{"compound": "amorphous Ti-La-Hf-O (cation ratio Ti:La:Hf = 52:33:15)", "method": "ML-DFT-r2SCAN", "remark": "a learned potential made the glass", "ε(0)": 25.1}
{"compound": "amorphous In69Ge21Sn10 oxide", "method": "ML-DFT-r2SCAN", "remark": "a learned potential made the glass", "ε(0)": 14.5}
{"compound": "amorphous Al-Si-Zr-O (cation ratio Al:Si:Zr = 65:21:14)", "method": "ML-DFT-r2SCAN", "remark": "a learned potential made the glass", "ε(0)": 9.0}
{"compound": "amorphous Ti66Mg17N9Nb8 oxide", "method": "ML-DFT-r2SCAN", "remark": "a learned potential made the glass", "ε(0)": 25.8}
{"compound": "amorphous Al58Y26Hf16 oxide", "method": "ML-DFT-r2SCAN", "remark": "a learned potential made the glass", "ε(0)": 13.0}
{"compound": "amorphous gallium-selenium (43 at.% Ga and 57 at.% Se)", "method": "ML-DFT-r2SCAN", "remark": "a learned potential made the glass", "ε(0)": 11.6}
{"compound": "amorphous Zr22.1Hf16O33.4N28.5", "method": "ML-DFT-r2SCAN", "remark": "a learned potential made the glass", "ε(0)": 27.5}
{"compound": "amorphous Al16.2Si14.5B11.9O30.5N27", "method": "ML-DFT-r2SCAN", "remark": "a learned potential made the glass", "ε(0)": 7.15}